Rough figures, taken from calculations and perturbed at random.

The short answer is that the approximate r2SCAN with hybrid band edges conduction-band offset ΔEc (Ho0.7Si0.3O1.65 relative to GaN) for a-Ho0.7Si0.3O1.65 deposited on GaN (remark: a learned potential made the glass; this method failed a lab check: barrier for electrons; 4f levels left out) is 1.95 eV.
The approximate HSE06 + spin-orbit coupling data give the valence band discontinuity ΔEv (positive if higher in Si) for Si/Si1−xGex (x = 0.875), pseudomorphic on Si0.75Ge0.25(001) as about -1.00 eV.
For reference, the approximate r2SCAN+rVV10 with HSE06 band edges valence band discontinuity ΔEv (positive if higher in V2Se9) for a film of monoclinic V2Se9(110) on tetragonal Hg2GeSe4(001) is -0.08 eV.
If you need the conduction band discontinuity ΔEc (positive if higher in Ge) for the interface of Ge on Si0.25Ge0.75(001) (remark: the alloy is an ordered stand-in), approximate HSE06 gives 0.3 eV.
We consider Mg_i migration in diamond-cubic silicon (charge state +2), for which the approximate HSE06 3D migration barrier is about 1.2 eV.
This section concerns Fm-3m CdO(100) on P-6m2 InSe(0001), whose conduction band discontinuity ΔEc (positive if higher in CdO) in approximate r2SCAN+rVV10 with HSE06 band edges is -0.01 eV.
For WSi2N4 on Sb2Te2Se (remark: this method failed a lab check: barrier for holes), approximate r2SCAN+rVV10 with HSE06 band edges gives the valence band discontinuity ΔEv (positive if higher in Sb2Te2Se) as about 0.44 eV.
In the approximate r²SCAN description of the Ga_Hf-Al_Zr associate in ordered Hf0.5Zr0.5O2 (Pc, #7, an ordered alloy) (remark: the host may rearrange around Al_Zr–Ga_Hf(0)), the binding energy Eb (Al_Zr[0] + Ga_Hf[0] → (Al_Zr-Ga_Hf)[0], isolated defects minus complex) is 0.7 eV.
The table lists the approximate r2SCAN+rVV10 unrelaxed work of adhesion for the WSi2(110)/monolayer antimonene contact (remark: the sheet didn't stay whole) as 1.71 J/m^2.
The approximate r2SCAN+rVV10 with HSE06 band edges functional places the valence band discontinuity ΔEv (positive if higher in ZnGa2O4) for a film of cubic ZnGa2O4(111) on rhombohedral CuInO2(01-12) at -1.94 eV.
What does approximate HSE06 give for the binding energy Eb (Va_O[0] + Va_O[+2] → (Va_O-Va_O)[+2], isolated defects minus complex) of a vacancy of O next to a vacancy of O in HfSiO4 (I41/amd)? about 0.98 eV.
